Throughout this document, values are a machine-learned model's estimates of what the named functional would produce, not calculations or measurements. Some random noise has been added.

Result for one magnesium atom in place of a host Si atom placed at the rhenium (hcp)-on-silicon(111) interface (remark: an idealized interface), surrogate r2SCAN meta-GGA level, solute segregation energy (energy with the dopant at its preferred interface site less that with it in the semiconductor): -3.4 eV.
In this work, the interfacial work of separation (both surfaces relaxed, impurity retained by the one that binds it more strongly) for the aluminum(111)/molybdenum disilicide (001) interface after the addition of 7.3e14 atoms/cm² of nitrogen (remark: not checked against measurements) at the surrogate r2SCAN meta-GGA level is 1.4 J/m^2.
For an interstitial C atom neighboring Ta at a substitutional site in diamond cubic Si, the E_bind for neutral defects (positive means attraction) at the surrogate HSE06 hybrid DFT level of theory is 2.8 eV.
Surrogate HSE06 hybrid DFT | a chromium interstitial defect paired with a bromine substitutional on arsenic in zinc blende gallium monoarsenide | binding energy (positive if they attract) (between neutral defects) | about 0.2 eV
If you need the dopant segregation energy (positive if the dopant prefers the semiconductor interior to every interface site) for phosphorus on the Si sublattice placed at the Ag₃Sb-on-silicon(111) interface (remark: an idealized interface), surrogate r2SCAN meta-GGA gives -0.49 eV.
Our surrogate r2SCAN meta-GGA estimate of the interfacial segregation energy for one chromium atom in an interstitial position at the interface of SiGe(110) with an overlayer of zirconium monogermanide (remark: an idealized interface) is about -2.25 eV.
[surrogate HSE06 hybrid DFT] The binding energy E_b (energy released on pairing) for neutral defects for a complex of lanthanum at the germanium position and calcium at the germanium position in zinc-blende SiGe (alloy with ordered site occupancy) is about 1.8 eV.
For reference, the surrogate HSE06 hybrid DFT binding energy (positive if they attract) (between neutral defects) for a Li–Sb defect pair (Li_Ge–Sb_Ge) in germanium is about 1.9 eV.
In surrogate r2SCAN meta-GGA, the segregation energy per atom (most stable interface position minus a position inside the semiconductor) associated with the Pd_i defect sitting between the niobium disilicide (CrSi2 type) film and the SiGe(110) surface (remark: an idealized interface) is -2.0 eV.
Going by surrogate r2SCAN meta-GGA, the segregation energy per dopant atom for tin on a host lattice site sitting between the vanadium disilicide (CrSi2 type) film and the silicon(110) surface (remark: an idealized interface) should be -0.8 eV.
If surrogate HSE06 hybrid DFT is used for an Ag–Ba defect pair (Ag_i–Ba_Ge) in zinc-blende Si0.5Ge0.5 (F-43m, an ordered alloy), the resulting binding energy (positive if they attract) (between neutral defects) is about 2.91 eV.
The dopant segregation energy for the cobalt interstitial at the junction of TaRu and SiGe(100) (remark: an idealized interface), according to surrogate r2SCAN meta-GGA, is about -3.2 eV.
Surrogate r2SCAN meta-GGA predicts the interfacial dopant segregation energy for interstitial fluorine in the interfacial region of a-Ta₀.₉Nb₀.₁O₂.₅/silicon(100) (remark: an idealized interface; a learned potential made the glass) to be -2.1 eV.
The surrogate HSE06 hybrid DFT binding energy E_b (positive if bound) for neutral defects for a complex of a bismuth atom occupying a silicon lattice site and a bromine atom occupying a silicon lattice site in zinc-blende SiGe (ordered alloy) is about 0.69 eV.
Q: What is the surrogate HSE06 hybrid DFT pair binding energy (energy released on pairing) for neutral pair from neutral constituents for interstitial H next to interstitial Pt in β-Ga2O3 (C2/m)? A: 1.3 eV.
If surrogate HSE06 hybrid DFT is used for the (Na$_{\mathrm{Si}}$–Nb$_{\mathrm{i}}$) defect complex in sinoite (Si$_2$N$_2$O), the resulting binding energy of the complex (energy cost of separating the pair) for neutral pair from neutral constituents is about 8.6 eV.
We report the surrogate HSE06 hybrid DFT binding energy (positive if they attract) (between neutral defects) for aluminum-site molybdenum complexed with aluminum-site tin in wurtzite aluminium nitride as 0.1 eV.
